Approximate values: calculated results with some random noise added.

The electron barrier obtained with approximate r2SCAN with HSE06 band edges for the interface between La₅Si₃ and silicon(111), with segregated Er (remark: this method failed its lab check; 4f levels left out) is about 0.33 eV.
The value we adopt for the approximate r2SCAN+rVV10 with HSE06 band edges electron barrier of tetragonal titanium aluminide (110)/tetragonal barium orthostannate (001) (remark: this method failed a lab check: a barrier's change between two metals on one substrate) is about -0.13 eV.
[approximate r2SCAN+rVV10 with HSE06 band edges] The electron barrier for monoclinic tantalum diarsenide (20-1)/triclinic HZO(101) [baddeleyite (-101)] (remark: this method failed a lab check: a barrier's change between two metals on one substrate) is about 2.52 eV.
Q: What is the approximate r2SCAN with HSE06 band edges electron barrier for the interface between Y₃Ge₅ and 6H-SiC(0001) (remark: this method failed its lab check)? A: 1.25 eV.
The approximate r2SCAN+rVV10 with HSE06 band edges data give the electron barrier for hexagonal NdGa₂(10-12)/matlockite-type barium hydride chloride (001) (remark: this method failed a lab check: a barrier's change between two metals on one substrate; 4f levels left out) as about 0.94 eV.
In the approximate r2SCAN+rVV10 with HSE06 band edges description of P6422 TaSi2(10-10) on Ibam Ba2ZnAs2(010) (remark: this method failed a lab check: a barrier's change between two metals on one substrate), the electron barrier is 0.41 eV.
The predicted electron barrier for Sc5Si3 on Si(001), with segregated Pt (remark: this method failed its lab check), using approximate r2SCAN with HSE06 band edges, is about -0.07 eV.
Approximate r2SCAN with hybrid band edges puts the electron barrier for amorphous Sc₀.₇Mg₀.₃O₁.₃₅ in contact with SiGe₃ (remark: a learned potential made the glass; this method failed its lab check) at about 2.63 eV.
If you need the electron barrier for the interface between NbRh₃ and zinc oxide (0001) (remark: this method failed its lab check), approximate r2SCAN with HSE06 band edges gives about 0.3 eV.
Within the approximate r2SCAN+rVV10 with HSE06 band edges approximation, the electron barrier for face-centered cubic platinum(111)/hexagonal aluminum nitride (11-20) (remark: this method failed a lab check: a barrier's change between two metals on one substrate) takes the value about 3.5 eV.
Approximate r2SCAN+rVV10 with HSE06 band edges | Pt(001) on LiTaO3(10−10) (lithium niobate structure) | electron barrier | 1.83 eV
For the interface between HfRh₃ and diamond(100) (remark: this method failed its lab check), the electron barrier at the approximate r2SCAN with HSE06 band edges level of theory is 4.6 eV.
We report the approximate r2SCAN+rVV10 with HSE06 band edges electron barrier for H-phase Ti₂AlN(0001)/orthorhombic silicon disulfide (100) (remark: this method failed a lab check: a barrier's change between two metals on one substrate) as about 2.27 eV.
